Estimates, from a fitted model

Columns: ML-estimated forbidden gap [eV]; ML-estimated compression modulus [GPa]; ML-estimated modulus of rigidity [GPa]; ML-estimated average atomic volume [Å³/atom]
Mo0.23S2W0.77: 2.07 57 42.7 17.7
Al0.92Sb1.08Se0.15: 1.19 52 25.9 29
NaLiGe2O5: 5.24 64 36.3 12.3
Si3C2: 1.99 191 154 11.6
HoTlS2: 2.02 49.4 27.3 26
SbGe2Te4 (R-3m): 0.45 37.0 21.2 29
Bi12VS20: 1.12 36.5 18.3 25
NbV6Co9AsO25: 1.92 135 54 11.2
Lu0.91Pr0.09PO4: 8.45 161 67 11.8
KIn3P2S10 (I41/a): 2.93 23.3 13.2 25
La3Br5C: 1.01 32.3 14.3 31
Nd5As2S9Cl3: 2.50 50 24.3 24
Rb6Ba4Cu12S13: 2.16 42.5 22.4 23
Cs6Y2Sn3Se3Cl24: 2.87 12.8 6.6 32
K2GeHgSe4: 2.27 21.4 11.4 28
Ag2Se4W: 1.64 17.0 9.6 26
SrPb0.01Mg0.99SnSe4: 1.98 32.9 17.3 28
Zn0.32Hg0.68Se: 0.52 56 18.7 26
Cd0.98Zn0.02Te: 1.51 41.3 14.3 33
Sc0.11Al0.89O: 3.79 157 82 11.2
CeFO: 3.10 116 54 15.4
BiOBr0.59I0.41: 1.88 41.5 21.7 22
CuIn2Cr3S8: 1.34 88 35.7 18.9
BaAl2SiS6: 4.05 39.3 22.5 23